Estimates, from a fitted model

For each compound: ML-estimated band gap [eV]; ML-estimated formation enthalpy [eV/atom]; ML-estimated bulk modulus K [gigapascals]; ML-estimated Debye temperature θ_D [K]; ML-estimated highest optical mode frequency [wavenumbers]
Sn₂Hg₃Cs₂Se₈: 1.9 -0.62 17.3 130 257
LaCa₂H₇Pd: 1.4 -0.64 55 390 1395
CuMnSrS₃: 1.4 -1.26 58 280 350
Al15Si2Ag3O28: 5.3 -3.12 153 610 1038
H₀.₈Be₀.₂₂Ge₁.₇₈Ga₀.₂N₃ (#36): 3.8 -0.37 125 590 1579
CaCe2Se4: 1.9 -2.23 59 240 221
SrAs₂F₁₂: 7.8 -2.67 18.9 220 766
Ba₃As₁₀.₅Pt₃.₅: 0.59 -0.75 81 240 249